## monoclinic COBr₂(201̄) slab in C2/c
ML-r²SCAN results
ionization energy: 7.04 eV

## triclinic Cs₃LiW₂Mo₄Se₈(201) slab in P1̄
ML-r²SCAN results
ionization energy: 3.26 eV

## Cs10Rb2TiPb5Si3S4 in P21/m, (110) surface
ML-r2SCAN+rVV10 results
ionization energy: 2.10 eV

## tetragonal holmium orthoniobate (HoNbO₄) in I4₁/a, (001) face
ML-r2SCAN+rVV10 results
remark: 4f levels left out
ionization energy: 7.67 eV

## tetragonal lanthanum orthoarsenate (LaAsO₄) in I4₁/amd, (100) face
ML-r²SCAN results
ionization energy: 7.38 eV

## Lu2CO in P-6m2, (11-20) surface
ML-r²SCAN results
ionization energy: 2.76 eV

## CaS in Fm-3m, (100) surface
ML-r²SCAN results
ionization energy: 5.07 eV

## rhombohedral Pb₄Sn₃WO₁₃(112̄0) slab in R3m
ML-r²SCAN results
ionization energy: 5.71 eV

## hexagonal BaSr₄O₅(112̄4) slab in P6₃/mmc
ML-r2SCAN+rVV10 results
ionization energy: 3.49 eV

## orthorhombic GaCrSe₃(310) slab in Cmc2₁
ML-r2SCAN+rVV10 results
ionization energy: 5.67 eV

## rhombohedral NaSmO₂(101̄1) slab in R3̄m
ML-r²SCAN results
remark: 4f levels left out
ionization energy: 4.40 eV

## monoclinic SrCaIn₂Sn₂H₂(110) slab in C2/c
ML-r2SCAN+rVV10 results
ionization energy: 4.02 eV

## BaMgS2 in R-3m, (11-23) surface
ML-r²SCAN results
ionization energy: 4.46 eV

## triclinic C₁₄H₁₄O₃P₂S(100) slab in P1̄
ML-r2SCAN+rVV10 results
ionization energy: 5.51 eV

## monoclinic IrGeSe(010) slab in P2₁/c
ML-r2SCAN+rVV10 results
ionization energy: 5.35 eV

## InAlS3 in P321, (0001) surface
ML-r2SCAN+rVV10 results
ionization energy: 6.82 eV

## orthorhombic Sc₂WO₆(001) slab in P2₁2₁2₁
ML-r²SCAN results
ionization energy: 7.46 eV

## tetragonal AgBi₂O₄(101) slab in P4/ncc
ML-r²SCAN results
ionization energy: 4.70 eV

## orthorhombic Zn₃GeBr₂(001) slab in Immm
ML-r²SCAN results
ionization energy: 5.12 eV

## orthorhombic CoMn₂O₃(010) slab in Imm2
ML-r²SCAN results
ionization energy: 3.95 eV

## CeNiV2O8 in C2/m, (10-1) surface
ML-r²SCAN results
ionization energy: 7.47 eV

## In3AsS6 in P-1, (001) surface
ML-r2SCAN+rVV10 results
ionization energy: 6.22 eV

## triclinic thallous tungstate (Tl₂WO₄) in P1̄, (101̄) face
ML-r2SCAN+rVV10 results
ionization energy: 5.56 eV

## trigonal LiCrSe₂(0001) slab in P3̄m1
ML-r²SCAN results
ionization energy: 3.04 eV

## LiBaTaReO6 in P63mc, (10-10) surface
ML-r²SCAN results
ionization energy: 3.26 eV

## rhombohedral Zn₃In₃BSe₈S(101̄1) slab in R3m
ML-r²SCAN results
ionization energy: 5.71 eV

## Sb2SiS6 in P-4, (100) surface
ML-r2SCAN+rVV10 results
ionization energy: 6.11 eV

## monoclinic Dy₂OS₂(102̄) slab in P2₁/c
ML-r²SCAN results
remark: 4f levels left out
ionization energy: 5.78 eV

## Ra2GdAmO6 in Fm-3m, (100) surface
ML-r2SCAN+U results
ionization energy: 3.50 eV

## cubic Li₃TaSe₄(100) slab in P4̄3m
ML-r2SCAN+rVV10 results
ionization energy: 4.99 eV

## monoclinic CaBSe₃(102) slab in P2₁/c
ML-r²SCAN results
ionization energy: 5.36 eV

## orthorhombic Cs₂LaReN₄(010) slab in Pmn2₁
ML-r²SCAN results
ionization energy: 2.39 eV